Surrogate-model predictions

magnesium(10-11)/YNiSb(110) interface; estimated r²SCAN+rVV10 (remark: this method failed a lab check: work of separation); work of separation per unit area: 1.5 J m⁻²
YZn(100)/Gd<sub>2</sub>BiO<sub>2</sub>(101) interface; estimated r²SCAN+rVV10; work of separation per unit area: 2.37 J m⁻²
niobium(110)/magnesium bismuthate (100) interface; estimated r²SCAN+rVV10 (remark: this method failed a lab check: work of separation); work of separation per unit area: 6.09 J m⁻²
Pm-3m TbHg(111) on C2/c CaAl4O7(100); estimated r²SCAN+rVV10 (remark: this method failed a lab check: work of separation); work of separation per unit area: 1.76 J m⁻²
osmium(0001) in contact with fluorite-type cadmium fluoride (111); estimated r²SCAN+rVV10 (remark: this method failed a lab check: a work of adhesion's change between two substrates); interface separation energy: 1.15 J m⁻²
R-3m KYS2(10-11) on P42/mnm SnO2(100); estimated r²SCAN+rVV10; work of separation per unit area: 0.67 J m⁻²
zirconium silicon selenide (001)/dihafnium silicide (101) interface; estimated r²SCAN+rVV10; work of separation per unit area: 1.52 J m⁻²
gallium arsenide (100)/aluminum phosphide (110) interface; estimated r²SCAN+rVV10; work of separation per unit area: 1.56 J m⁻²